Rough figures, taken from calculations and perturbed at random.

Note that the approximate HSE06 hybrid DFT binding energy Eb (neutral pair from neutral constituents, > 0 is attractive) for the Al_Si–P_Si center in ZrSiO4 (I41/amd, no. 141) is about 5.60 eV.
With approximate HSE06 hybrid DFT, the binding energy Eb (neutral pair from neutral constituents, > 0 is attractive) for the Ge_Si–F_i center in Si is -0.2 eV.
The approximate HSE06 hybrid DFT value of the binding energy Eb (neutral pair from neutral constituents, > 0 is attractive) for the Zr_Si–O_i center in alpha-quartz SiO2 (P3221, no. 154) is 1.0 eV.
Approximate HSE06 hybrid DFT predicts the binding energy Eb (neutral pair from neutral constituents, > 0 is attractive) for the C_As–Li_i center in GaAs to be about 1.87 eV.
Here the binding energy Eb (neutral pair from neutral constituents, > 0 is attractive) for the As_Ga–N_As center in GaAs is given by approximate HSE06 hybrid DFT as 1.17 eV.
The short answer is that the approximate HSE06 hybrid DFT binding energy Eb (neutral pair from neutral constituents, > 0 is attractive) for Mg on Si's site next to interstitial H in 4H-SiC (P63mc) is about 3.83 eV.
With exchange and correlation described by approximate HSE06 hybrid DFT, the binding energy Eb (neutral pair from neutral constituents, > 0 is attractive) for the As_Si–O_i center in 4H-SiC (P63mc, no. 186) is 0.15 eV.
With the approximate HSE06 hybrid DFT functional, the binding energy Eb (neutral pair from neutral constituents, > 0 is attractive) for the V_Ti–H_i center in rutile TiO2 (P42/mnm, no. 136) (remark: sensitive to the host's soft mode; the host may rearrange around v_Ti–H_i(0); the host may rearrange around v_Ti(0)) works out to 2.02 eV.
Note on the N_O–N_O center in zircon (ZrSiO4): binding energy Eb (neutral pair from neutral constituents, > 0 is attractive) with approximate HSE06 hybrid DFT is 1.12 eV.
For a system consisting of F on O's site next to Sc on Hf's site in monoclinic HfO2 (P21/c), the approximate HSE06 hybrid DFT binding energy Eb (neutral pair from neutral constituents, > 0 is attractive) is 5.4 eV.
Note on the Ti_Mg–H_i center in MgO: binding energy Eb (neutral pair from neutral constituents, > 0 is attractive) with approximate HSE06 hybrid DFT is about 2.5 eV.
Turning to the In_Ga–Si_Ga center in monoclinic Ga2O3, the approximate HSE06 hybrid DFT binding energy Eb (neutral pair from neutral constituents, > 0 is attractive) amounts to about 0.1 eV.
[approximate HSE06 hybrid DFT] The binding energy Eb (neutral pair from neutral constituents, > 0 is attractive) for a vacancy of O next to interstitial H in ZrSiO4 (I41/amd) is 2.4 eV.
Checked the approximate HSE06 hybrid DFT binding energy Eb (neutral pair from neutral constituents, > 0 is attractive) for Be on Ga's site next to Sn on Ga's site in wurtzite GaN (P63mc) and got about 3.04 eV.
[approximate HSE06 hybrid DFT] The binding energy Eb (neutral pair from neutral constituents, > 0 is attractive) for the Al_C–B_C center in cubic diamond (C) is about 2.69 eV.
